1. FrHgPo (Immm): ML-r2SCAN+rVV10 shifted to the HSE06 gap direct absorption edge (α = 1 μm⁻¹) 0.49 eV